Source of all values: a machine-learned model estimating the named method's output, not calculations or measurements. Some random noise has been added.

Evaluating the work of separation (relaxed separated slabs minus the joined interface, per unit area, with the impurity on its preferred side) for the Nb(110)/YF3(010) (β-YF3 structure) boundary decorated with silicon impurities at 1.3e15 cm⁻² (remark: not checked against measurements) with ML-predicted r2SCAN gives about 0.2 J/m^2.
For K(110) on Hf-terminated HfB2(0001) (aluminium diboride structure) with 6.3 atoms of chlorine per square nanometre trapped beneath the film (remark: not checked against measurements), the relaxed separation energy per unit area expected from ML-predicted r2SCAN is about 0.60 J/m^2.
The short answer is that the ML-predicted r²SCAN+rVV10 relaxed work of adhesion for the W(110)/Pd2Si(11-21) (Fe2P structure) junction incorporating fluorine at 0.81 monolayer coverage (remark: this method has passed no lab check, and failed one on pairs that react) is about 0.6 J/m^2.
ML-predicted r²SCAN+rVV10 | the Cu(111)/ZrC(001) (rock salt structure) junction incorporating 3.0e14 atoms/cm² of fluorine (remark: this method has passed no lab check, and failed one on pairs that react) | relaxed separation energy per unit area | 1.51 J/m^2
The table lists the ML-predicted r2SCAN segregation energy (minimum dopant energy over interface sites minus its energy within the semiconductor) for zinc on the Si sublattice at the plane of contact between Au and Si(111) (remark: an idealized interface) as -1.4 eV.
The ML-predicted HSE06 prediction for the E_bind for neutral defects (> 0 is attractive) of an interstitial manganese atom neighboring substitutional bismuth on the carbon site in 3C-SiC (F-43m, no. 216) is 0.2 eV.
Next is the Fe(110)/Pt-terminated PtCoO2(0001) (delafossite structure) junction incorporating an amount of sulfur equivalent to 1/4 ML (remark: not checked against measurements), where ML-predicted r2SCAN puts the relaxed separation work (lower of the values for leaving the impurity on the film or on the substrate) at about 3.24 J/m^2.
If you need the association energy for neutral defects (energy cost of separating the pair) for a W substitutional adjacent to a Ti substitutional in α-Ge, ML-predicted HSE06 gives 1.4 eV.
For a Ru interstitial complexed with a C substitutional on O in rutile (TiO2), the binding energy (positive if they attract) (between neutral defects) at the ML-predicted HSE06 level of theory is about 2.7 eV.
The ML-predicted r2SCAN segregation energy (dopant energy at the best interface site minus that inside the semiconductor) for sulfur on the Si sublattice at the interface of BaSi6 on Si(100) (remark: an idealized interface) is about -3.1 eV.
